Rh₃Al₂S [I4/mmm, tetragonal] by ML-r2SCAN -> universal anisotropic index 1.33
DyHfZn₄ [Pmmm, orthorhombic] by ML-r2SCAN -> universal anisotropic index 0.30
YFe2H5 [Pmm2] by ML-r2SCAN -> universal anisotropic index 0.203
YbRh2Al2 [I4/mmm] by ML-r2SCAN -> universal anisotropic index 0.30
Y₄In₂O₉ [P-3c1, trigonal] by ML-r2SCAN -> universal anisotropic index 0.180
Sr4Hf3Ag3Rh [P-1] by ML-r2SCAN -> universal anisotropic index 0.74
Ca3Pd2Zn4 [C2/m] by ML-r2SCAN -> universal anisotropic index 0.71
Ge2Pb4Cl3O6 [R-3] by ML-r2SCAN -> universal anisotropic index 1.10
Bi₇Mg₃ [R3m, rhombohedral] by ML-r2SCAN+rVV10 -> universal anisotropic index 3.9
Gd₂Pt₂Al [Imm2, orthorhombic] by ML-r2SCAN -> universal anisotropic index 0.65
Ti₁₇Nb₃Al₂₂Zn₂Pd₆ [P4/mmm, tetragonal] by ML-r2SCAN -> universal anisotropic index 0.94
HfIrNiCu [F-43m, cubic] by ML-r2SCAN -> universal anisotropic index 4.5